Surrogate-model predictions

C (space group Fd-3m), Zn on C's site next to interstitial C by estimated DFT-HSE06 → E_b for neutral pair from neutral constituents (positive means attraction) 4.73 eV
monoclinic ZrO2, Ba dopant on a Zr site paired with a W dopant on a Zr site (BaZr–WZr) by surrogate DFT-HSE06 → E_b for Ba(Zr)^-2 + W(Zr)^+2 ⇌ (Ba(Zr)-W(Zr))^0 (positive means attraction) 1.21 eV
monoclinic HfO2 (space group P2_1/c), F dopant on an O site paired with a Nb dopant on a Hf site (FO–NbHf) by surrogate DFT-HSE06 → E_b for F(O)^+1 + Nb(Hf)^-1 ⇌ (F(O)-Nb(Hf))^0 (positive means attraction) 0.44 eV
zincblende AlAs, C dopant on an As site paired with a Sn dopant on an Al site (CAs–SnAl) by surrogate DFT-HSE06 → E_b for C(As)^-1 + Sn(Al)^+1 ⇌ (C(As)-Sn(Al))^0 (positive means attraction) 0.57 eV
cubic Sc2O3 (space group Ia-3), S on O's site next to a vacancy of Sc by ML-DFT-HSE06 → E_b for S(O)^+2 + Vac(Sc)^-1 ⇌ (S(O)-Vac(Sc))^+1 (positive means attraction) 5.23 eV
3C-SiC (space group F-43m), N on C's site next to Sr on C's site by ML-DFT-HSE06 → E_b for N(C)^+1 + Sr(C)^-1 ⇌ (N(C)-Sr(C))^0 (positive means attraction) 1.07 eV
wurtzite ZnO, Lu dopant on a Zn site paired with interstitial Li (Lu(Zn)–Li(i)) by ML-DFT-HSE06 → E_b for Lu(Zn)^+1 + Li(i)^+1 ⇌ (Lu(Zn)-Li(i))^+2 (positive means attraction) -0.47 eV
Si-I, interstitial F paired with interstitial vanadium by estimated DFT-HSE06 → E_b for F(i)^-1 + vanadium(i)^+1 ⇌ (F(i)-vanadium(i))^0 (positive means attraction) 1.31 eV
periclase (MgO), Br dopant on an O site paired with a Sc dopant on a Mg site (BrO–ScMg) by ML-predicted DFT-HSE06 → E_b for neutral pair from neutral constituents (positive means attraction) 1.08 eV
α-BeO, interstitial N paired with interstitial N (N(i)–N(i)) by ML-DFT-HSE06 → E_b for neutral pair from neutral constituents (positive means attraction) 2.4 eV
corundum (Al2O3), Cu dopant on an Al site paired with a Mg dopant on an Al site (CuAl–MgAl) by estimated DFT-HSE06 → E_b for Fermi level at the conduction band minimum (positive means attraction) -0.82 eV
beta-Si3N4, As dopant on a Si site paired with an O dopant on a N site (AsSi–ON) by surrogate DFT-HSE06 → E_b for Fermi level in the middle of the gap (positive means attraction) 1.41 eV